Estimated by a model fitted to DFT

monoclinic HfO$_2$ (No. 14), O-B pair (O$_\text{i}$–B$_\text{Hf}$)
functional: estimated HSE06
remark: shallow levels aren't counted
charge-state transition level (+/0) referenced to the VBM: 1.32 eV